# Estimates from a network trained on simulations for real and hypothetical materials

Crystal; Symmetry; System; Method; Remark; Result
largely disordered AgPb/amorphous SiO2; -; -; ML-r²SCAN; a learned potential made the glass; rigid work of separation 0.1 J/m2
Y3SI7; P-1; -; ML-r2SCAN+rVV10; -; heat of formation -1.7 eV per atom
Mg3P2O8(011) contacted by YMg(100); -; -; ML-r2SCAN+rVV10 with HSE06 band edges; this method failed a lab check; n-type SBH 1.5 eV
Ni(001) on a Sr2TiO4(001) (K2NiF4 type) substrate; -; -; ML-r2SCAN+rVV10 with HSE06 band edges; -; n-type SBH 0.6 eV
crystalline Zr3AgC4 on amorphous HfO2; -; -; ML-r²SCAN; "a learned potential made the glass; this method failed a lab check"; WF_eff 3.7 eV
ZrTiN; P3m1; neutral V_N, N-rich limit; ML-r²SCAN; -; E_f 4.2 eV
In2Ti4N5; P-3m1; -; ML-r²SCAN; -; predicted VBM–CBM gap 0.0 eV
CaMn(AsO4)2; C2/m; -; ML-r2SCAN+U; without LO-TO splitting; maximum zone-center phonon frequency (no LO-TO splitting) 942 cm⁻¹
ZnGa2O4; Fd-3m; at 300 K; ML-r2SCAN+U; -; lattice thermal conductivity without isotope scattering 24 W/mK
LuHf2Pd; Cmcm; -; ML-r²SCAN; -; electron-phonon resistivity at 300 K 75 μΩ-cm
Co60B35Ta5 glass; -; -; ML-r²SCAN; "a learned potential made the glass; the modulus is about 15% above a fully relaxed glass's"; E-modulus 222 GPa
NaBiO3(0001) surface; R-3; -; ML-r2SCAN+rVV10; -; valence band maximum below the vacuum level 6.2 eV
LaTa3O9; P2_1/m; -; ML-r²SCAN; -; hole effective mass 3 mₑ
NaCa6Sn2BiSb6; P-1; -; ML-r2SCAN+rVV10; -; bulk modulus K 38 GPa
SrAuAs(11-21) surface; P-6m2; -; ML-RPBE; -; N adsorption energy (RPBE) 1.4 eV
LuLaO3; P63cm; temperature: 300; ML-r²SCAN; -; isotopically pure average lattice thermal conductivity at 300 K (r2SCAN, BTE) 7 W/mK
ZrIr3(111) deposited on CdTe(110); -; -; ML-r2SCAN+rVV10; this method failed a lab check; ideal work of separation (W_sep) 1.9 J/m2
Os(0001) deposited on tetragonal GeO2(100); -; -; ML-r2SCAN+rVV10; this method failed a lab check; ideal work of separation (W_sep) 1.8 J/m2
K2SrV4O12; P4/nbm; -; ML-r²SCAN; -; me* 10 mₑ
YBe2AsS2; C2; -; ML-r2SCAN+rVV10; -; predicted VBM–CBM gap 1.1 eV
Cs4BaCl6; Cmcm; -; ML-r2SCAN+rVV10; -; me* 0.6 mₑ
Nb4SeS4N; Cmmm; -; ML-HSE06; -; predicted VBM–CBM gap 0.0 eV
Ca2Zr5Ge8O22; P-1; F_O, defect formation energy minimized over growth conditions; ML-r2SCAN with HSE06 band edges; further charges may be stable; formation energy ΔEf with the Fermi level at the center of the bandgap 0.7 eV
NiAl(110) on an YOF(0001) (rhombohedral oxyfluoride type) substrate; -; -; ML-r2SCAN+rVV10; this method failed a lab check; separation work 0.4 J/m2